Output of a DFT surrogate for known or invented materials (not first-principles results)

At the ML-r2SCAN+rVV10 shifted to the HSE06 gap level, triclinic La14H28CoCl2O16P4 (space group No. 2) shows a birefringence Δn at 589 nm of 0.035.